Estimates, from a fitted model

# ML-estimated thermal conductivity k [W m⁻¹ K⁻¹]; ML-estimated Debye characteristic temperature [K]; ML-estimated Young's modulus [GPa]; ML-estimated volume per atom [Å³/atom]
Cd$_{0.7}$Sr$_{0.3}$F$_2$: 1.90, 316, 77, 14.26
Sr$_{0.6}$La$_{0.4}$Pt$_6$: 20.0, 255, 202, 17.72
BaLiAs (Pnma): 1.87, 259, 60, 26.8
HoHSeO5: 1.85, 362, 93, 11.97
WO$_{0.1}$S$_{1.9}$: 67, 256, 103, 17.75
Sm$_3$Ga$_{4.25}$La$_{0.75}$O$_{12}$: 2.95, 483, 195, 12.10
Rb$_2$Pb(HO)$_6$: 1.31, 264, 41.0, 11.82
S4As2O13: 2.47, 237, 24.4, 14.82
PrNiSb (F$\bar{4}$3m): 2.71, 270, 107, 22.6
AgBiO$_2$: 1.75, 192, 53, 17.52
KAg3S2: 0.470, 190, 37.3, 22.2
Lu$_3$Sc$_5$O$_{12}$: 6.2, 524, 229, 12.25
S$_3$Pt$_3$Bi$_4$: 4.07, 177, 64, 22.5
Rb(NiS)$_2$ (I4/mmm): 4.10, 232, 53, 19.63
La$_2$S$_2$O: 2.34, 285, 94, 22.3
Si$_{0.75}$Ge$_{0.25}$O$_2$ (P4$_1$2$_1$2): 4.27, 477, 68, 13.56